Machine-learning estimates, not calculations

{"compound": "P-6m2 NbN(10-10) on Pnma PdGe(011)", "method": "estimated r2SCAN+rVV10", "work of separation per unit area [J m⁻²]": 1.21}
{"compound": "trigonal SrMg2N2(0001) on a rhombohedral CuInO2(01-12) substrate", "method": "estimated r2SCAN+rVV10", "work of separation per unit area [J m⁻²]": 1.16}
{"compound": "hexagonal NbGe2(0001) on a rhombohedral KLaO2(0001) substrate", "method": "estimated r2SCAN+rVV10", "remark": "this method failed a lab check: work of separation", "work of separation per unit area [J m⁻²]": 0.35}
{"compound": "orthorhombic Ni2Ge(100) on a tetragonal In(001) substrate", "method": "estimated r2SCAN+rVV10", "work of separation per unit area [J m⁻²]": 2.02}
{"compound": "orthorhombic W2C(111) on a hexagonal Tm(0001) substrate", "method": "estimated r2SCAN+rVV10", "work of separation per unit area [J m⁻²]": 3.98}
{"compound": "tetragonal Mo2B(001) on a rhombohedral NaLuS2(10-14) substrate", "method": "estimated r2SCAN+rVV10", "remark": "this method failed a lab check: work of separation", "work of separation per unit area [J m⁻²]": 1.51}
{"compound": "Ni(001) bonded to ReB2(10−10)", "method": "estimated r2SCAN+rVV10", "remark": "this method has passed no lab check, and failed one on pairs that react", "interface separation energy [J m⁻²]": 5.19}
{"compound": "CuAu(101) bonded to TiSi-terminated Ti5Si3(0001)", "method": "estimated r2SCAN+rVV10", "remark": "this method has passed no lab check, and failed one on pairs that react", "interface separation energy [J m⁻²]": 2.96}